These calculated values have been blurred a little, so none is exact

approximate HSE06 run on diamond, complex of substitutional P on the C sublattice and S replacing a C atom finished: binding energy of the complex formed via P_C(+1) + S_C(+1) → P_C–S_C(+2) = -1.79 eV
approximate HSE06 run on ferroelectric orthorhombic HfO2, La_Hf-Ta_Hf complex finished: association energy for La_Hf(-1) + Ta_Hf(+1) → La_Hf–Ta_Hf(0) = 0.13 eV
approximate r2SCAN run on Sc2O3, O-site N with an adjacent O vacancy with charge +1, bixbyite finished: activation energy for migration (in all three dimensions) = 1.39 eV
approximate HSE06 run on WSe2 (space group P63/mmc), interstitial Mo diffusion, bulk 2H, charge +2, unpaired electrons: 4 (remark: r2SCAN's barrier changed by -0.13 eV from the smaller supercell to the larger, so it may not be converged in the cell's size) finished: kinetic barrier to long-range diffusion (within the (0 0 1) plane) = 0.62 eV